Estimated by a model fitted to DFT

At the ML-HSE level, Be incorporated on the Mg sublattice adjacent to B incorporated on the Mg sublattice (BeMg–BMg) in magnesium oxide (MgO) shows a complex binding energy for B_Mg′ + Be_Mg× ⇌ (B_Mg-Be_Mg)′ (positive if bound) of 1.8 eV.

At the ML-estimated HSE level, a N interstitial adjacent to substitutional Al (Nᵢ–Al_C) in diamond (carbon) shows a complex binding energy for E_F at the VBM (positive if bound) of 2.41 eV.

At the surrogate HSE level, I on O's site next to N on O's site in alpha-Al2O3 (R-3c) shows a complex binding energy for I_O• + N_O•• ⇌ (I_O-N_O)••• (positive if bound) of 0.47 eV.

According to estimated HSE, Ge on Zn's site next to N on O's site in wurtzite ZnO (P63mc) has a complex binding energy for Ge_Zn•• + N_O′ ⇌ (Ge_Zn-N_O)• (positive if bound) of 1.9 eV.

According to estimated HSE, a N interstitial adjacent to S incorporated on the O sublattice (Nᵢ–S_O) in β-gallium oxide has a complex binding energy for S_O× + Nᵢ× ⇌ (S_O-Nᵢ)× (positive if bound) of -0.12 eV.

According to estimated HSE, Sn on B's site next to interstitial As in cubic BAs (F-43m) has a complex binding energy for E_F at midgap (positive if bound) of 0.36 eV.

According to surrogate HSE, Sr incorporated on the Si sublattice adjacent to Sr incorporated on the Si sublattice (SrSi–SrSi) in β-silicon nitride (P6₃/m) has a complex binding energy for neutral defects (positive if bound) of 2.22 eV.

According to surrogate HSE, N incorporated on the Si sublattice adjacent to Mg incorporated on the Si sublattice (NSi–MgSi) in 4H-silicon carbide has a complex binding energy for Mg_Si′′ + N_Si× ⇌ (Mg_Si-N_Si)′′ (positive if bound) of 0.66 eV.

At the ML-HSE level, Al on Si's site next to interstitial Na in Si2N2O (Cmc21) shows a complex binding energy for Al_Si× + Naᵢ• ⇌ (Al_Si-Naᵢ)• (positive if bound) of 0.39 eV.

According to ML-estimated HSE, Mo incorporated on the Al sublattice adjacent to Br incorporated on the N sublattice (MoAl–BrN) in aluminum nitride (AlN) has a complex binding energy for Br_N× + Mo_Al′′ ⇌ (Br_N-Mo_Al)′′ (positive if bound) of 1.89 eV.

According to estimated HSE, Hf incorporated on the Cu sublattice adjacent to F incorporated on the O sublattice (HfCu–FO) in cuprous oxide (Cu₂O) (Pn3̄m) has a complex binding energy for neutral defects (positive if bound) of 1.73 eV.

At the estimated HSE level, B on Ga's site next to Te on P's site in zinc-blende GaP (F-43m) shows a complex binding energy for B_Ga× + Te_P• ⇌ (B_Ga-Te_P)• (positive if bound) of 0.24 eV.

According to estimated HSE, W incorporated on the Hf sublattice adjacent to Mo incorporated on the Hf sublattice (WHf–MoHf) in monoclinic hafnium oxide has a complex binding energy for Mo_Hf•• + W_Hf•• ⇌ (Mo_Hf-W_Hf)•••• (positive if bound) of -0.63 eV.

At the ML-predicted HSE level, a Li interstitial adjacent to substitutional Te (Liᵢ–Te_Si) in silicon (Si) shows a complex binding energy for Te_Si•• + Liᵢ• ⇌ (Te_Si-Liᵢ)••• (positive if bound) of -0.74 eV.

According to surrogate HSE, Ti incorporated on the Ga sublattice adjacent to Si incorporated on the As sublattice (TiGa–SiAs) in gallium arsenide (GaAs) has a complex binding energy for Si_As′ + Ti_Ga• ⇌ (Si_As-Ti_Ga)× (positive if bound) of 0.5 eV.

According to ML-predicted HSE, a Hf vacancy adjacent to N incorporated on the O sublattice (VHf–NO) in HZO (HfZrO₄) (Pc) (ordered alloy phase) has a complex binding energy for N_O′ + V_Hf′′ ⇌ (N_O-V_Hf)′′′ (positive if bound) of 1.56 eV.